Estimates for ideal, clean interfaces

[ML-r2SCAN+rVV10] Ni3Sn4(20-1) deposited on NbSe3(001): work of separation = 0.9 J/m²
[ML-r2SCAN+rVV10] NbRh3(110) deposited on Ta4AlC3(0001): work of separation = 5.5 J/m²
[ML-r2SCAN+rVV10] NdS(100) deposited on AgLaOS(001) (remark: this method failed a lab check: work of separation): work of separation = 1.6 J/m²
[ML-r2SCAN+rVV10] Pnma Ru2Si(010) on P63/mcm Ti5Si3(10-11): work of separation = 4.6 J/m²
[ML-r2SCAN+rVV10] Bi2Ru2O7(110) deposited on Mo3Te4(01-12): work of separation = 0.9 J/m²
[ML-r2SCAN+rVV10] MnPt(110) deposited on Ti3AlC2(0001): work of separation = 4.4 J/m²
[ML-r2SCAN+rVV10] P4/nmm WO3(001) on P-43m Cu3NbS4(100): work of separation = 0.5 J/m²
[ML-r2SCAN+rVV10] Au(100) deposited on LiTl(110): work of separation = 2.2 J/m²
[ML-r2SCAN+rVV10] Mo2B(211) deposited on TbHg(110): work of separation = 3.1 J/m²
[ML-r2SCAN+rVV10] Pm-3m PrHg(111) on P63/mmc Ta2AlC(0001): work of separation = 3 J/m²
[ML-r2SCAN+rVV10] Cr(110) deposited on ErAs(100): work of separation = 2.3 J/m²
[ML-r2SCAN+rVV10] cubic CdSe(110) deposited on MgF2(110): work of separation = 0.3 J/m²
[ML-r2SCAN+rVV10] Fm-3m Co2MnSn(100) on P4/nmm HfSiS(001): work of separation = 1.9 J/m²
[ML-r2SCAN+rVV10] Cu(111)/PbO(001) (litharge type) (remark: this method failed a lab check: a work of adhesion's change between two substrates): work of separation = 0.8 J/m²
[ML-r2SCAN+rVV10] Pt5Se4(001) deposited on Pd3B(001): work of separation = 1.7 J/m²
[ML-r2SCAN+rVV10] Fm-3m Ag(110) on P213 CoSi(110): work of separation = 2.1 J/m²
[ML-r2SCAN+rVV10] LiTl(100) deposited on Sc2C(0001): work of separation = 2.1 J/m²
[ML-r2SCAN+rVV10] Ru(0001) deposited on RuO2(101): work of separation = 3 J/m²
[ML-r2SCAN+rVV10] Cmcm BaZnOS(001) on Cmcm La3TaO7(110): work of separation = 0.7 J/m²
[ML-r2SCAN+rVV10] Cu(111)/N-terminated Ti3AlN(111) (antiperovskite type) (remark: this method has passed no lab check, and failed one on pairs that react): work of separation = 2.6 J/m²
[ML-r2SCAN+rVV10] Cmcm NiB(010) on P63/mmc Ti(10-11): work of separation = 4.3 J/m²
[ML-r2SCAN+rVV10] LaMg(110) deposited on ZrRu(100): work of separation = 4 J/m²
[ML-r2SCAN+rVV10] Pt3Te4(0001) deposited on BeTe(100) (remark: this method failed a lab check: work of separation): work of separation = 0.4 J/m²
[ML-r2SCAN+rVV10] Nb2Se(001) deposited on Ta2O5(111) (remark: this method failed a lab check: work of separation): work of separation = 0.7 J/m²
[ML-r2SCAN+rVV10] Pd2Si(11-21) deposited on Te2O5(001) (remark: this method failed a lab check: work of separation): work of separation = 1.4 J/m²
[ML-r2SCAN+rVV10] P6/mmm AlB2(10-11) on P21/c As2S3(010) (remark: this method failed a lab check: work of separation): work of separation = 0.9 J/m²
[ML-r2SCAN+rVV10] CoB(110) deposited on NbPd3(101): work of separation = 5.1 J/m²
[ML-r2SCAN+rVV10] Ni(111) on Sc-ended ScB2(0001) (aluminium diboride structure) (remark: this method has passed no lab check, and failed one on pairs that react): work of separation = 4.5 J/m²
[ML-r2SCAN+rVV10] CaAg(001) deposited on Ag(100): work of separation = 1.9 J/m²
[ML-r2SCAN+rVV10] CuAu(101)/GaN(10−10) (wurtzite type) (remark: this method failed its lab check): work of separation = 1.6 J/m²
[ML-r2SCAN+rVV10] C2/m Ni3Sn4(100) on Pm-3m VIr3(100): work of separation = 4.1 J/m²
[ML-r2SCAN+rVV10] In(001) deposited on Rh(100): work of separation = 3.4 J/m²